Machine-learning estimates, not calculations

We ran ML-r2SCAN on As in interstitial configuration, q = +5 in HfO2 (P21/c) (monoclinic) and found that its diffusion barrier is 2.86 eV. We ran ML-predicted r2SCAN on Ru_C–V_C pair in the +1 charge state in 3C-SiC and found that its hopping barrier for long-range diffusion is 5.84 eV. We ran ML-r2SCAN on interstitial Cu atoms, q = +1 in Hf0.5Zr0.5O2 in hafnia's polar orthorhombic form, with Hf and Zr in alternate (001) planes and found that its migration barrier is 1.19 eV. We ran estimated r2SCAN on Pt_int(0) in YF3 (Pnma) (orthorhombic) and found that its kinetic barrier to long-range diffusion is 1.17 eV. We ran ML-r2SCAN on the -1 state of Al atom at an interstitial site in α-quartz SiO2 and found that its migration barrier is 1.5 eV. When Cr migration by the interstitial mechanism in Si2N2O (Cmc21) (orthorhombic, charge +3) is calculated with ML-r2SCAN, the activation energy for migration is 0.73 eV. We ran ML-predicted HSE06 on vacancy-mediated Te diffusion in ZnSe (F-43m) (zinc-blende, on Se's site, paired with a vacancy of Se, charge -2) and found that its kinetic barrier to long-range diffusion is 2.79 eV. When Te_Ge bound to a nearest-neighbour Ge vacancy, q = 0 in germanium is calculated with ML-estimated r2SCAN, the rate-limiting migration barrier is 1.2 eV. We ran ML-r²SCAN on migration of the vanadium interstitial in rutile stannic oxide (P4₂/mnm, tetragonal) (singly positive) and found that its migration barrier is 1.04 eV. We ran estimated HSE06 on S atom at an interstitial site in the 0 charge state in hexagonal La2O3 and found that its migration barrier is 0.96 eV. When the +1 state of Bi interstitial in α-Al2O3 is calculated with ML-estimated r2SCAN, the hopping barrier for long-range diffusion is 1.74 eV. We ran ML-HSE06 on Sr on Al moving with a neighbouring V_Al [-4] in AlAs (F-43m) (zinc-blende) and found that its long-range migration barrier is 2.36 eV.